Estimated by a model fitted to DFT

We ran ML-predicted r²SCAN on vacancy-assisted diffusion of substitutional tellurium on nitrogen sites in WC-type tantalum mononitride and found that its migration barrier is 5.29 eV. We ran ML-predicted r²SCAN on vacancy-assisted diffusion of substitutional antimony on magnesium sites in rock-salt magnesia (1+ charge state) and found that its migration barrier is 3.28 eV. When Ruᵢ migration in bixbyite indium sesquioxide (1+ charge state) is calculated with estimated r²SCAN, the migration barrier is 1.6 eV. We ran ML-HSE06 on Pd migration by the interstitial mechanism in ZnSe (space group F-43m) (zinc-blende, charge +1) and found that its migration barrier is 0.2 eV. When Ptᵢ migration in wurtzite beryllia (neutral charge state) is calculated with ML-estimated HSE06, the migration barrier is 1.14 eV. We ran ML-predicted r²SCAN on Cᵢ migration in monoclinic zirconium oxide (2+ charge state) and found that its migration barrier is 1.31 eV. When Arᵢ migration in bixbyite yttrium(III) oxide (2- charge state) is calculated with ML-HSE06, the migration barrier is 1.55 eV. We ran ML-predicted HSE06 on Snᵢ migration in zinc-blende gallium(III) phosphide (2+ charge state) and found that its migration barrier is 1.42 eV. When vacancy-assisted diffusion of substitutional germanium on cadmium sites in zinc-blende cadmium(II) telluride (neutral charge state) is calculated with ML-estimated r²SCAN, the migration barrier is 1.77 eV. When vacancy-assisted diffusion of substitutional fluorine on carbon sites in diamond-cubic carbon (1- charge state) is calculated with ML-estimated r²SCAN, the migration barrier is 5.29 eV. When interstitial vanadium diffusion in ordered crystalline indium gallium zinc oxide (4+ charge state) is calculated with ML-predicted HSE06, the migration barrier is 1.37 eV. We ran surrogate r²SCAN on Coᵢ migration in polar orthorhombic hafnium dioxide (1- charge state) and found that its migration barrier is 1.07 eV. We ran ML-predicted r²SCAN on Brᵢ migration in zinc-blende ZnTe (1- charge state) and found that its migration barrier is 0.94 eV. When Snᵢ migration in ordered zinc-blende Si₀.₅Ge₀.₅ (1+ charge state) is calculated with ML-estimated r²SCAN, the migration barrier is 1.37 eV. When Moᵢ migration in bulk 2H-tungsten disulphide (4+ charge state) is calculated with surrogate HSE06, the migration barrier is 1.58 eV. We ran ML-r²SCAN on Ti migration by the interstitial mechanism in SiC (space group F-43m) (3C, charge +1) and found that its migration barrier is 2.16 eV.